Q: What does ML-DFT-r2SCAN give for monoclinic Zr$_{2}$ZnGa$_{3}$ in Cm?
A: The resistivity at 300 K is 27.6 μΩ cm.

Task: estimate the ML-DFT-r2SCAN result for SrIrPt2Ge in P3m1.
Answer: resistivity at 300 K 29.0 μΩ cm

Task: estimate the ML-DFT-r2SCAN result for orthorhombic Rb$_{2}$Hg$_{3}$ in Immm.
Answer: resistivity at 300 K 62 μΩ cm

Task: estimate the ML-DFT-r2SCAN result for K1 N4 Ti3 in P63/mmc, no. 194.
Answer: resistivity at 300 K 75 μΩ cm